# Output of a DFT surrogate for real and hypothetical materials (not calculations)

[ML-r²SCAN+rVV10] rhodium(111)–lanthanum aluminate (10−10) (rhombohedral perovskite structure) interface (remark: this method failed a lab check): W_sep = 1.2 J/m²
[ML-DFT-r2SCAN] Hf9Sn3Mo2O30 (space group P1, #1): average linear thermal expansivity at room temperature = 6 ppm/°C
[ML-DFT-HSE06] amorphous Ge0.43Te0.43S0.14 (remark: a learned potential made the glass): predicted band gap excluding tail states = 1.4 eV
[ML-DFT-r2SCAN] hafnium silicate with a Ru3Pt metal gate, interfacial oxygen 4.5 nm⁻² (remark: a learned potential made the glass; this method failed a lab check): effective metal work function = 5.6 eV
[ML-r²SCAN+rVV10] amorphous Si0.4Hf0.4Sc0.2O1.9 (remark: a learned potential made the glass): mass density ρm = 5.4 g/cm³
[ML-DFT-r2SCAN] CrCoP2 (space group Pmc2_1, #26): shear modulus = 122 GPa
[ML-DFT-PBEsol] KSr3Ir2Bi2O12 (space group P4_2/n, #86): predicted band-gap energy = 0.0 eV
[ML-DFT-HSE06] SrCaO2 (space group P4/mmm, #123), O vacancy defect (remark: further charges may be stable): acceptor ionization energy (−/0) = 5.1 eV
[ML-r²SCAN with HSE06 band edges] GeC (space group P3m1, #156), Sb substitutional on Ge (remark: further charges may be stable): ε(0/+) − Ev = 2.4 eV
[ML-r²SCAN on a learned potential's paths] Be6ZrO8 (space group Fm-3m), Be migration by the vacancy mechanism, charge: 2, path: the easiest: migration barrier = 1.1 eV
[ML-DFT-r2SCAN] alumina with a Mo3Co metal gate (remark: a learned potential made the glass): unrelaxed work of separation = 2.3 J/m²
[ML-DFT-r2SCAN] C2PdO4 (space group P4/ncc, #130), 300 K: lattice thermal conductivity without isotope scattering = 6 W/mK
[ML-DFT-HSE06] K2Pt2In (space group P-3m1, #164): predicted band-gap energy = 0.0 eV
[ML-DFT-HSE06] Ge22I30N12MgO8 (space group P-1, #2): predicted band-gap energy = 1.8 eV
[ML-DFT-r2SCAN] K6CaO4 (space group P6_3mc, #186): ε∞ (r2SCAN) = 2.9
[ML-r²SCAN+rVV10 with HSE06 band edges] lead selenide (100) covered by scandium tantalate (110): valence band discontinuity ΔEv (positive if higher in the film) = -3.6 eV
[ML-DFT-r2SCAN] La4ScInTeAs2 (space group Pm, #6): shear modulus = 32 GPa
[ML-DFT-r2SCAN] (100) Cr3Tl surface (space group Pm-3n, #223): work function φ = 4.0 eV
[ML-RPBE] YScAu4 (space group P4/mmm), (102) surface: OH adsorption energy using the revised PBE functional of Hammer, Hansen and Nørskov = -1.3 eV
[ML-DFT-HSE06] (110) SrGe2O5 surface (space group C2/c, #15), from the bulk band edges: IP = 8.4 eV
[an ML model of a dielectric-dependent hybrid with spin–orbit coupling] PbZr0.25Sn0.75O3–lanthanum scandate heterointerface, coherently strained to (001)-oriented LaScO3 (remark: this method failed a lab check): conduction band discontinuity ΔEc (positive if higher in the second layer) = 2.2 eV
[ML-r²SCAN+rVV10 with HSE06 band edges] ThTe2 (space group R-3m, #166), Te vacancy defect, Δμ at the growth limit of lowest defect ΔHf (remark: further charges may be stable): E_form (EF at midgap) = 1.7 eV
[ML-r²SCAN+rVV10 with HSE06 band edges] hexagonal boron nitride (0001) covered by dicesium trisulfide (010), coincidence cell 2: valence band discontinuity ΔEv (positive if higher in the film) = 3.0 eV
[ML-r²SCAN+rVV10] (112) GdBiTe surface (space group P4/nmm, #129): work function φ = 4.2 eV
[ML-r²SCAN+rVV10] (H3O)(HF)F (space group P2_1/c, #14), 300 K: lattice thermal conductivity without isotope scattering = 2.7 W/mK
[ML-DFT-r2SCAN] V12Zn3Al (space group Pmmm, #47): shear modulus = 63 GPa
[ML-DFT-r2SCAN] Lu2OsGe2 (space group P-1, #2): room-temperature resistivity = 131 micro-ohm cm
[ML-r²SCAN+rVV10] Ba7Mg2Sb2Te6 (space group Cc, #9): bulk elastic modulus = 32 GPa
[ML-DFT-r2SCAN] KRu2(As2O7)2 (space group P-1, #2): bare plasma frequency ωpl = 0.7 eV
[ML-r²SCAN+rVV10] Fm-3m Pd(111) on I41/a BaMoO4(101) (remark: this method failed a lab check): W_sep = 0.7 J/m²
[ML-DFT-r2SCAN] ZrTaGa2 (space group Pnma, #62): formation energy = -0.5 eV per atom
[ML-DFT-r2SCAN] Zn3SnIn (space group Cmcm), (010) surface: surface formation energy = 0.6 J/m²